In0.4375Ga0.5625Sb/Al0.9375Ga0.0625Sb interface, (001) orientation, at the in-plane lattice constant of In0.6875Ga0.3125As by ML-HSE06 + spin-orbit coupling (remark: this method failed a lab check) → E_c(Al0.9375Ga0.0625Sb) - E_c(In0.4375Ga0.5625Sb) 0.3 eV
amorphous SiO2/HfO2 with an oxide layer of 75% Ca and 25% Tc by ML-r2SCAN (remark: a learned potential made the glass; this method failed a lab check; the HfO2 is largely crystalline) → threshold-voltage change (ΔV_TH) -0.67 V
Se dissolved in Ag at 900 K by ML-r2SCAN → free energy of solute segregation to grain boundaries -0.3 eV
amorphous Ge32Te50Se18 (at.%) by ML-r2SCAN+rVV10 (remark: a learned potential made the glass) → density ρ 5.1 g/cc
hexagonal InGaO3(11-20)/cubic YNiBi(100) interface by ML-r2SCAN+rVV10 (remark: this method failed a lab check) → work of interfacial separation 2.0 J m⁻²
amorphous TiO2–Bi2O3–Ta2O5–ZrO2 (50.3 mol% TiO2, 22.5 mol% Bi2O3, 9.9 mol% Ta2O5, 17.2 mol% ZrO2) by ML-r2SCAN+rVV10 (remark: a learned potential made the glass) → Young's modulus E 87 GPa
Li5BiO5 in C2/m by ML-r2SCAN+rVV10 → shear modulus G 61 GPa
La9Bi2Se8 in P2/m, monoclinic by ML-r2SCAN → estimated band gap E_g 0.0 eV